Predictions of a model fitted to DFT for possibly hypothetical materials (not first-principles results).

Au₃Cu on top of Si (100), with Mo segregated at the interface / ML-r2SCAN with HSE06 band edges (remark: this method failed a lab check) / Ec − EF at the interface 0.6 eV
JBW zeolite SiO₂(210) surface / ML-r2SCAN / ionisation energy 8.2 eV
Nb₃KO₈ in Cmcm, no. 63, T/K = 300 / ML-r2SCAN / kL (no isotope scattering) 2.8 W/m·K
Ca2AlNiRu in P1 / ML-r2SCAN / modulus of rigidity 29 GPa
Rh₃Pt₄Cu₂Se₆(112̄0) surface in P3̄1m, no. 162 / ML-r2SCAN+rVV10 / workfunction 5.2 eV
ZnNd₂CaS₅ in I4/mcm, no. 140 / ML-r2SCAN (remark: without LO-TO splitting) / highest phonon wavenumber at q = 0 (without LO–TO splitting) 381 cm-1
amorphous Sb-Te-Si (14 at.% Te and 12 at.% Si, balance Sb) / ML-r2SCAN with HSE06's shift (remark: a learned potential made the glass; this method failed a lab check) / estimated optical band gap Eg from the Tauc plot 0.3 eV
(Ba,Sc)Ox-inserted amorphous SiO₂/HfO₂ (inserted cations: 75% Ba, 25% Sc) / ML-r2SCAN (remark: a learned potential made the glass; this method failed a lab check; the HfO2 is largely crystalline) / Vth shift -1.13 V